The numbers that follow are not calculations or measurements: all are machine-learned estimates of what the specified method would give. Some random noise has been added.

For the relaxed separation work (lower of the values for leaving the impurity on the film or on the substrate) of the Na(110)/SrF2(111) (fluorite structure) stack with 1.17 ML of P between the layers (remark: this method failed a lab check: a work of adhesion's change between two substrates), ML-r2SCAN+rVV10 yields 0.4 J/m2.
For the Ru(0001)-on-B-ended aluminium diboride-type ScB2(11-21) interface carrying F at 8.0 atoms per nm² (remark: this method has passed no lab check, and failed one on pairs that react), the film-substrate work of separation (including relaxation, with the impurity remaining on the surface where it is more stable) at the ML-r2SCAN+rVV10 level of theory is about 0.62 J/m².
Turning to the Sb(0001)-on-NaCl(001) (rock salt structure) interface carrying 1.57 ML of Cl (remark: this method failed a lab check: a work of adhesion's change between two substrates), the ML-r2SCAN+rVV10 interfacial work of separation (both surfaces relaxed, impurity retained by the one that binds it more strongly) amounts to about 0.3 J/m2.
For the segregation energy (energy change on moving the dopant from inside the semiconductor to its most stable interface site) of one In atom in place of a host Si atom at the interface between ZrGa and Si(110) (remark: an idealized interface), ML-r2SCAN yields about -1.3 eV.
Applied to hexagonal La2O3 with the As_O substitutional defect sitting right next to substitutional Pd on the La site, ML-HSE06 gives the pair binding energy (energy of the isolated neutral defects minus that of the neutral pair) as about 1.5 eV.
